Estimates only: a machine-learned model predicted what each named method would give, and no value below is a calculation or measurement. Some random noise has been added.

Based on ML-predicted DFT-r2SCAN, the segregation energy (dopant energy at the best interface site minus that inside the semiconductor) for beryllium on a host lattice site in the interfacial region of HfN/SiGe(110) (remark: an idealized interface) is estimated at 0.4 eV.
The ML-predicted DFT-r2SCAN data give the energy of segregation (dopant at the optimal interface site minus dopant in the semiconductor) for substitutional indium located at the SiGe(001)/ReSi boundary (remark: an idealized interface) as -1.0 eV.
The short answer is that the ML-predicted DFT-r2SCAN interfacial dopant segregation energy for cobalt at an interstitial site at the interface of Si(001) with an overlayer of Au (remark: an idealized interface) is -0.8 eV.
For a system consisting of the Pt3Si/Ge(111) interface with a single zinc interstitial (remark: an idealized interface), the ML-predicted DFT-r2SCAN best-site segregation energy (interface minus semiconductor interior) is -2.35 eV.
The short answer is that the ML-predicted DFT-r2SCAN interfacial segregation energy for MoAl5 (relaxed from COD 1522874) on Ge(111) with magnesium on the Ge sublattice at the interface (remark: an idealized interface) is -1.83 eV.
In the ML-predicted DFT-r2SCAN description of a substitutional germanium atom at the boundary between Si(001) and a film of WC (remark: an idealized interface), the segregation energy per atom (most stable interface position minus a position inside the semiconductor) is 0.5 eV.
For the solute segregation energy (energy with the dopant at its preferred interface site less that with it in the semiconductor) for the Ir (fcc)/SiGe(110) interface with boron occupying one Si site (remark: an idealized interface), the ML-predicted DFT-r2SCAN value is about -1.2 eV.
Within the ML-predicted DFT-r2SCAN approximation, the best-site segregation energy (interface minus semiconductor interior) for tin at a site normally held by Si at the interface between Pd3B and Si(001) (remark: an idealized interface) takes the value 0.0 eV.
System: the carbon interstitial located at the SiGe3(001)/a-SiO2 boundary (remark: an idealized interface; a learned potential made the glass); functional: ML-predicted DFT-r2SCAN; dopant segregation energy (best interface site relative to the semiconductor interior, negative if the interface is preferred): -0.8 eV.
Using ML-predicted DFT-r2SCAN, we find that the segregation energy (best interface site versus semiconductor bulk, negative values favour pile-up) for ZrRh3 on Ge(110) with a substitutional tin atom at the interface (remark: an idealized interface) is -0.28 eV.
As for an interstitial copper atom at the V3Sn/Si(110) interface (remark: an idealized interface), the interface segregation energy (lowest-energy interface site minus semiconductor bulk site) with ML-predicted DFT-r2SCAN comes out at about -1.52 eV.
For the a-SiO1.22N0.52/Si(001) interface with carbon substituting for Si (remark: an idealized interface; a learned potential made the glass), the dopant segregation energy (best interface site relative to the semiconductor interior, negative if the interface is preferred) expected from ML-predicted DFT-r2SCAN is -0.9 eV.
The ML-predicted DFT-r2SCAN number for the segregation energy (dopant energy at the best interface site minus that inside the semiconductor) of phosphorus at a site normally held by Si placed at the a-Hf2La2O7-on-Si(001) interface (remark: an idealized interface; a learned potential made the glass) is -0.5 eV.
[ML-predicted DFT-r2SCAN] The minimum segregation energy (interface minus semiconductor interior, at the most favourable site) for substitutional indium on the Si site at the boundary between Si(111) and a film of Pd5B2 (remark: an idealized interface) is -1.6 eV.
Modelling the tantalum interstitial at the boundary between Si(001) and a film of ScP (remark: an idealized interface) with ML-predicted DFT-r2SCAN, one finds that the segregation energy (minimum dopant energy over interface sites minus its energy within the semiconductor) is -0.16 eV.
The ML-predicted DFT-r2SCAN result for the segregation energy (dopant energy at the best interface site minus that inside the semiconductor) of germanium on a host lattice site at the interface between Hf5Ge3 (Mn5Si3 type) and Si(110) (remark: an idealized interface) is about 0.0 eV.
